Estimates, from a fitted model

Columns: ML-estimated thermal conductivity [W/(m K)]; ML-estimated Debye temperature [K]; ML-estimated energy of formation [eV/atom]
dysprosium thulium oxide (Dy₀.₈Tm₁.₂O₃) = 5.0 391 -3.90
NdH₅NaS₂PO₈ = 0.8 362 -1.85
Al4NiH2O8 = 5.9 838 -2.68
V₂Nb₃S₂Cl₉O₁₄ = 1.6 232 -1.90
bismuth tungsten oxide (Bi₆WO₁₁) = 1.0 237 -1.45
LiGdSe₂O₈ = 2.5 349 -1.76
Nb₀.₈₄B₂Mo₀.₁₆ = 68 844 -0.69
CaSn₀.₁₂Ge₁.₈₈O₅ (Pbam, #55) = 4.8 573 -2.41